At the ML-r²SCAN shifted to the HSE06 gap level, KAc(MoO4)2 (P-1) shows a real part of the complex refractive index at 589 nm of 2.0.

At the ML-r²SCAN+rVV10 shifted to the HSE06 gap level, C6H6CrN4S2 (P212121) shows a real part of the complex refractive index at 589 nm of 1.9.

According to ML-r²SCAN shifted to the HSE06 gap, RbH5As2O8 (C2/c) has a real part of the complex refractive index at 589 nm of 1.6.

According to ML-r²SCAN+rVV10 shifted to the HSE06 gap, La6Zn3Sn3Te5Se10 (Cmc21) has a real part of the complex refractive index at 589 nm of 3.8.

At the ML-r²SCAN+rVV10 shifted to the HSE06 gap level, Cs2Hg3Si2S8 (P-1) shows a real part of the complex refractive index at 589 nm of 2.3.

At the ML-r²SCAN shifted to the HSE06 gap level, Fr2KZrAl2OF11 (R-3c) shows a real part of the complex refractive index at 589 nm of 1.5.

At the ML-r²SCAN+rVV10 shifted to the HSE06 gap level, B13H11N3O2 (P-1) shows a real part of the complex refractive index at 589 nm of 1.8.

According to ML-r²SCAN+rVV10 shifted to the HSE06 gap, RbSbBr4 (C2/c) has a real part of the complex refractive index at 589 nm of 2.2.

At the ML-r²SCAN+U shifted to the HSE06 gap level, Sn3CrSbO7 (I4mm) shows a real part of the complex refractive index at 589 nm of 2.6.

According to ML-r²SCAN shifted to the HSE06 gap+SOC, Pb3Bi2Te6 (P3112) has a real part of the complex refractive index at 589 nm of 5.1.

At the ML-r²SCAN+U+rVV10 shifted to the HSE06 gap level, FrK2W3Cl18 (Cmce) shows a real part of the complex refractive index at 589 nm of 2.1.

At the ML-r²SCAN+rVV10 shifted to the HSE06 gap level, In2SiHg5Se10 (P41) shows a real part of the complex refractive index at 589 nm of 3.3.

At the ML-r²SCAN+U shifted to the HSE06 gap level, Na2ZnMn2O6 (C2/m) shows a real part of the complex refractive index at 589 nm of 2.2.

At the ML-r²SCAN+rVV10 shifted to the HSE06 gap level, C18H36La2O18Se6 (P-1) shows a real part of the complex refractive index at 589 nm of 1.8.

According to ML-r²SCAN shifted to the HSE06 gap, Zr(CO3)2 (P21/c) has a real part of the complex refractive index at 589 nm of 1.8.

According to ML-r²SCAN+U shifted to the HSE06 gap, Ca3Ti2FeGe2O10 (R3m) has a real part of the complex refractive index at 589 nm of 2.4.

According to ML-r²SCAN shifted to the HSE06 gap, Rb2CaZn2O4 (C2/m) has a real part of the complex refractive index at 589 nm of 1.8.

At the ML-r²SCAN+rVV10 shifted to the HSE06 gap level, CsKCuS2 (Cmme) shows a real part of the complex refractive index at 589 nm of 2.1.

At the ML-r²SCAN+rVV10 shifted to the HSE06 gap level, C14H18BrPO3 (P-1) shows a real part of the complex refractive index at 589 nm of 1.7.

According to ML-r²SCAN shifted to the HSE06 gap, Hf2ZrSi2As2O13 (Imm2) has a real part of the complex refractive index at 589 nm of 1.9.

At the ML-r²SCAN+rVV10 shifted to the HSE06 gap level, CsLiHgSe2 (Cmme) shows a real part of the complex refractive index at 589 nm of 2.4.

According to ML-r²SCAN+rVV10 shifted to the HSE06 gap, C7H16AgGe3O4 (P-1) has a real part of the complex refractive index at 589 nm of 1.7.

According to ML-r²SCAN+rVV10 shifted to the HSE06 gap, beta-ZrNI has a real part of the complex refractive index at 589 nm of 2.8.

According to ML-r²SCAN shifted to the HSE06 gap, FrScSn2F8 (P-1) has a real part of the complex refractive index at 589 nm of 1.7.

At the ML-r²SCAN+rVV10 shifted to the HSE06 gap level, C8H10N4Se2 (C2/c) shows a real part of the complex refractive index at 589 nm of 2.0.

At the ML-r²SCAN+U shifted to the HSE06 gap level, Ac2LaYMg2Cr2S16 (I-4m2) shows a real part of the complex refractive index at 589 nm of 2.9.

According to ML-r²SCAN shifted to the HSE06 gap, Ca3Zr2O7 (Cmcm) has a real part of the complex refractive index at 589 nm of 2.0.

At the ML-r²SCAN+rVV10 shifted to the HSE06 gap level, Ca2AgYTe4 (P2/m) shows a real part of the complex refractive index at 589 nm of 3.1.

At the ML-r²SCAN+rVV10 shifted to the HSE06 gap level, C12H14N4NiO6 (P-1) shows a real part of the complex refractive index at 589 nm of 1.8.

At the ML-r²SCAN shifted to the HSE06 gap level, Rb3BeH5 (I4/mcm) shows a real part of the complex refractive index at 589 nm of 1.7.

At the ML-r²SCAN shifted to the HSE06 gap level, VO(AsO4) (P212121) shows a real part of the complex refractive index at 589 nm of 2.1.

At the ML-r²SCAN+rVV10 shifted to the HSE06 gap level, Cs2Pb2Te2Se (C2/m) shows a real part of the complex refractive index at 589 nm of 3.4.